According to ML-DFT (r2SCAN), Pd₂AgGa₂Ba (space group P6̄m2, hexagonal) has a bulk modulus B of 72 GPa.